A fitted model's guesses for possibly hypothetical materials:

formula  method  remark  interface separation energy [J/m²]
Pm-3m PrB6(111) on Fm-3m TaN(100)  ML-r2SCAN+rVV10  this method failed a lab check  1.77
Fd-3m Y2Ti2O7(100) on Pm-3m BaZrO3(100)  ML-r2SCAN+rVV10  this method failed a lab check  1.70
Pm-3m LaZn (100)/Pnma LaFeO₃ (100)  ML-r2SCAN+rVV10  this method failed a lab check  2.51
P-3m1 La₂O₂S (0001)/P6₃/mcm Y₅Si₃ (10-10)  ML-r2SCAN+rVV10  this method failed a lab check  1.53
Im-3m Nb (110)/P4/nmm SnO (001)  ML-r2SCAN+rVV10  this method failed a lab check  1.53
I4/m Zr₅Te₄ (100)/F-43m AlAs (100)  ML-r2SCAN+rVV10  this method failed a lab check  0.84
Immm CsS (010)/Fddd SrN₆ (113)  ML-r2SCAN+rVV10  this method failed a lab check  0.44
R-3m Y₂C (10-14)/Fm-3m NiSi₂ (110)  ML-r2SCAN+rVV10  this method failed a lab check  2.47
I4/mmm Ca₄P₂O (001)/P2/c ScNbO₄ (110)  ML-r2SCAN+rVV10  this method failed a lab check  1.07
Fm-3m LaBi (100)/P-62m CaAgAs (10-10)  ML-r2SCAN+rVV10  this method failed a lab check  1.23
F-43m CdS (111)A/I-4 InPS₄ (100)  ML-r2SCAN+rVV10  this method failed a lab check  0.66
Fm-3m LiH (100)/P2/c InTaO₄ (11-1)  ML-r2SCAN+rVV10  this method failed a lab check  1.02
P6₃/mmc Pr (0001)/Amm2 BaTiO₃ (010)  ML-r2SCAN+rVV10  this method failed a lab check  2.08
Im-3m Na (100)/Pmmn TaNi₃ (010)  ML-r2SCAN+rVV10  this method failed a lab check  1.70
Fm-3m CaS (100)/Fm-3m Cu (110)  ML-r2SCAN+rVV10  this method failed a lab check  1.20
Fd-3m C (111)/P6₃mc GaN (11-20)  ML-r2SCAN+rVV10  this method failed a lab check  3.89